Task: estimate the ML-r2SCAN result for a neutral N vacancy in ZrTi5N6 (C2/m) (N-rich).
Answer: E$_{form}$ 3.12 eV

Q: What does ML-r2SCAN give for the point defect V$_{\mathrm{O}}^{×}$ in As$_2$Cu$_2$O$_4$Se$_2$Y (No. 12) (under oxygen-rich conditions)?
A: The E$_{form}$ is 3.41 eV.

Task: estimate the ML-r2SCAN result for the point defect V$_{\mathrm{Ag}}^{×}$ in Ag$_2$Au (No. 191) (under silver-rich conditions).
Answer: E$_{form}$ 0.66 eV

Task: estimate the ML-r2SCAN+rVV10 result for Vac_Cu⁰ in tetragonal Cu2InBSe4 (I-42m) (in the copper-rich limit).
Answer: E$_{form}$ -0.06 eV

Task: estimate the ML-r2SCAN result for the point defect V$_{\mathrm{S}}^{×}$ in AlPS$_2$Zn$_2$ (No. 156) (under sulfur-rich conditions).
Answer: E$_{form}$ 4.08 eV

Task: estimate the ML-r2SCAN result for the point defect V$_{\mathrm{Zn}}^{×}$ in ordered ZnTe$_{0.25}$S$_{0.75}$ (No. 215) (under zinc-rich conditions).
Answer: E$_{form}$ 3.16 eV

Q: What does ML-r2SCAN give for the point defect V$_{\mathrm{Ni}}^{×}$ in half-Heusler HfNiPb (under nickel-rich conditions)?
A: The E$_{form}$ is 1.75 eV.

Task: estimate the ML-r2SCAN result for a neutral Ag vacancy in YPt2Ag3 (P6/mmm) (Ag-rich).
Answer: E$_{form}$ 0.74 eV